Machine-learning estimates (not first-principles results):

- AuNa3LiO6 (P213, #198): ML-r²SCAN effective mass of holes 18.4 m0
- C10H11Cl2NO2 (Pc, #7): ML-r²SCAN+rVV10 effective mass of holes 9.1 m0
- NbSc2RbS6 (C2/m, #12): ML-r²SCAN effective mass of holes 0.77 m0
- CrTlCs2Br6 (Fm-3m, #225): ML-r²SCAN+U+rVV10 effective mass of holes 0.80 m0
- NbSbPbSO6 (P-1): ML-r²SCAN+U effective mass of holes 3.09 m0
- C7H7BrOS (P212121, #19): ML-r²SCAN+rVV10 effective mass of holes 6.6 m0
- La6Be4O12Se (I-42m, #121): ML-r²SCAN effective mass of holes 1.76 m0
- C16H6AuCrF10N2 (P1, #1): ML-r²SCAN+rVV10 effective mass of holes 17.9 m0
- CsCrGeTe3 (P21/m): ML-r²SCAN+rVV10 effective mass of holes 0.76 m0
- Pb2TeI2 (P-3m1, #164): ML-r²SCAN+rVV10 effective mass of holes 0.63 m0
- TiNi2O4 (Imma, #74): ML-r²SCAN effective mass of holes 1.68 m0
- Ni3Mn2ReP6O24 (P1, #1): ML-r²SCAN+U effective mass of holes 8.2 m0
- PaSc2K2S6 (C2/m, #12): ML-r²SCAN+rVV10 effective mass of holes 35 m0
- SnMnNa2O4 (P2/c, #13): ML-r²SCAN+U effective mass of holes 8.9 m0
- C4H6CdClN3O3S (P-1, #2): ML-r²SCAN+rVV10 effective mass of holes 7.2 m0
- NbCu2O4F (P4mm, #99): ML-r²SCAN effective mass of holes 1.90 m0
- SnMg3K2As4 (C222, #21): ML-r²SCAN+rVV10 effective mass of holes 0.71 m0
- Sr8As3PBr4 (R-3m, #166): ML-r²SCAN+rVV10 effective mass of holes 3.00 m0
- SrRhAtO6 (P312): ML-r²SCAN effective mass of holes 4.8 m0
- CoSrF4 (Ama2, #40): ML-r²SCAN+U effective mass of holes 32.3 m0
- C18H28Cl4P4O10S2Zn (P-1): ML-r²SCAN+rVV10 effective mass of holes 12.5 m0
- RbLiSeHBr (P-1, #2): ML-r²SCAN+rVV10 effective mass of holes 2.34 m0
- Sn2PdO6 (P-31m, #162): ML-r²SCAN effective mass of holes 2.94 m0
- Mg3NaRb2As3 (P21, #4): ML-r²SCAN+rVV10 effective mass of holes 1.09 m0
- MnSrCl4 (I41/amd, #141): ML-r²SCAN+U+rVV10 effective mass of holes 5.2 m0
- HgO2 (C2/c): ML-r²SCAN effective mass of holes 1.50 m0
- PdCs2BrCl5 (I4mm, #107): ML-r²SCAN+rVV10 effective mass of holes 2.29 m0
- GaScMgO4 (Imma, #74): ML-r²SCAN+U effective mass of holes 2.25 m0
- SmSb2O6(IO3) (P3c1): ML-r²SCAN effective mass of holes 5.7 m0
- HfFe2Ge4O12 (P4/nbm, #125): ML-r²SCAN+U effective mass of holes 27.1 m0
- Cu3Mg4Ca2F18 (P21212, #18): ML-r²SCAN effective mass of holes 45 m0
- SiWO4 (I212121, #24): an ML model of a calculation of effective masses (r²SCAN on HSE06's structure, without spin-orbit coupling) average hole effective mass 2.66 m0